Estimates for ideal, clean interfaces

## tetragonal WSi₂(001)/cubic Sc₂O₃(100) stack
estimated r2SCAN+rVV10 results
remark: this method failed a lab check: work of separation
interfacial work of separation: 1.7 J m⁻²

## tetragonal Zr₂Ni(110)/fcc Cu(110) stack
estimated r2SCAN+rVV10 results
interfacial work of separation: 3.7 J m⁻²

## hexagonal BaAg₅(0001)/cubic Si(111) stack
estimated r2SCAN+rVV10 results
remark: this method failed a lab check: work of separation
interfacial work of separation: 2.2 J m⁻²

## R-3c AlF3(01-12) on I41/a HfGeO4(001)
estimated r2SCAN+rVV10 results
interfacial work of separation: 1.5 J m⁻²

## film of Cu(001) on N-terminated Ti₃AlN(111)
estimated r2SCAN+rVV10 results
remark: this method has passed no lab check, and failed one on pairs that react
interfacial work of separation: 2.8 J m⁻²

## cubic InSb(110)/monoclinic HgCdO₂(100) stack
estimated r2SCAN+rVV10 results
interfacial work of separation: 0.8 J m⁻²

## cubic Sc₃InN(100)/cubic Ca(100) stack
estimated r2SCAN+rVV10 results
interfacial work of separation: 1.4 J m⁻²

## orthorhombic BaB₂Se₆(001)/SiO₂(100) [P4₁2₁2] stack
estimated r2SCAN+rVV10 results
interfacial work of separation: 1 J m⁻²

## body-centered cubic Ra(110)/β-BeO₂H₂(001) stack
estimated r2SCAN+rVV10 results
remark: this method failed a lab check: work of separation
interfacial work of separation: 0.5 J m⁻²

## Fd-3m NdMg2(111) on Fm-3m Rh(100)
estimated r2SCAN+rVV10 results
interfacial work of separation: 4.2 J m⁻²

## cubic LuMg(110)/inverse perovskite Ti₃AlN(111) stack
estimated r2SCAN+rVV10 results
interfacial work of separation: 3 J m⁻²

## F-43m GaP(110) on Pm-3m RbHgF3(110)
estimated r2SCAN+rVV10 results
interfacial work of separation: 1.7 J m⁻²

## cubic ZrN(100)/orthorhombic K₂S₃(010) stack
estimated r2SCAN+rVV10 results
remark: this method failed a lab check: work of separation
interfacial work of separation: 1.7 J m⁻²

## film of Nb(110) on Al-terminated AlB₂(0001)
estimated r2SCAN+rVV10 results
remark: this method has passed no lab check, and failed one on pairs that react
interfacial work of separation: 4.1 J m⁻²

## Pm-3m RbAu(110) on Fm-3m BaO(100)
estimated r2SCAN+rVV10 results
interfacial work of separation: 0.5 J m⁻²

## P42/mnm CoF2(101) on Cmcm BaPdS2(110)
estimated r2SCAN+rVV10 results
interfacial work of separation: 0.6 J m⁻²